Surrogate-model predictions

* elemental silicon (Si), Ag_Si-B_Si: estimated DFT-HSE06 binding energy E_b (neutral defects, isolated defects minus complex) 0.8 eV
* monoclinic zirconium(IV) oxide (P2₁/c), Hf_Zr-W_Zr: surrogate DFT-HSE06 binding energy E_b (neutral defects, isolated defects minus complex) 0.02 eV
* zinc-blende SiGe (F-43m), Y on Si's site next to interstitial N, an ordered alloy: ML-estimated DFT-HSE06 binding energy E_b (n-type limit, E_F = E_c, isolated defects minus complex) 0 eV
* germanium (Ge), Te_Ge-Naᵢ: estimated DFT-HSE06 binding energy E_b (neutral defects, isolated defects minus complex) 0.13 eV
* monoclinic HfO2 (P21/c), Ba on Hf's site next to interstitial N: ML-predicted DFT-HSE06 binding energy E_b ((Ba_Hf–Nᵢ) (q = -3) from Ba_Hf (q = -2) + Nᵢ (q = -1), isolated defects minus complex) 0.1 eV
* gallium mononitride (GaN), Hf_Ga-Nᵢ: estimated DFT-HSE06 binding energy E_b (neutral defects, isolated defects minus complex) 2.07 eV
* α-Al2O3 (R-3c), C on Al's site next to interstitial F: ML-DFT-HSE06 binding energy E_b ((C_Al–Fᵢ) (q = +1) from C_Al (q = +1) + Fᵢ (q = 0), isolated defects minus complex) 1.33 eV
* α-quartz silicon(IV) oxide, F_O-Cuᵢ: estimated DFT-HSE06 binding energy E_b (neutral defects, isolated defects minus complex) 4.15 eV
* alpha-tin(II) oxide, Y_Sn-Nᵢ: ML-DFT-HSE06 binding energy E_b ((Y_Sn–Nᵢ) (q = +2) from Y_Sn (q = +1) + Nᵢ (q = +1), isolated defects minus complex) 0.15 eV
* HfZrO4 (Pc), Ta on Hf's site next to interstitial F, an ordered alloy: estimated DFT-HSE06 binding energy E_b ((Ta_Hf–Fᵢ) (q = 0) from Ta_Hf (q = +1) + Fᵢ (q = -1), isolated defects minus complex) 0.24 eV
* 3C-carborundum (F-43m), Bi_C-O_C: ML-DFT-HSE06 binding energy E_b (n-type limit, E_F = E_c, isolated defects minus complex) 1.46 eV
* CuAu-I ordered InGaAs₂ (P-4m2), Ga_In-Naᵢ, an ordered alloy: ML-DFT-HSE06 binding energy E_b ((Ga_In–Naᵢ) (q = +1) from Ga_In (q = 0) + Naᵢ (q = +1), isolated defects minus complex) 0 eV
* bixbyite diindium trioxide, Hᵢ-Hᵢ: ML-predicted DFT-HSE06 binding energy E_b (E_F = E_v + E_g/2, isolated defects minus complex) -0.28 eV
* wurtzite ZnO (P63mc), La on Zn's site next to Sc on Zn's site: ML-estimated DFT-HSE06 binding energy E_b (p-type limit, E_F = E_v, isolated defects minus complex) -0.36 eV
* zinc-blende ZnSe (F-43m), Na on Zn's site next to a vacancy of Zn: ML-DFT-HSE06 binding energy E_b ((Na_Zn–V_Zn) (q = -1) from Na_Zn (q = -1) + V_Zn (q = 0), isolated defects minus complex) 0.55 eV
* cubic yttrium sesquioxide (Ia-3), Si_Y-Clᵢ: ML-predicted DFT-HSE06 binding energy E_b (E_F = E_v + E_g/2, isolated defects minus complex) 1.11 eV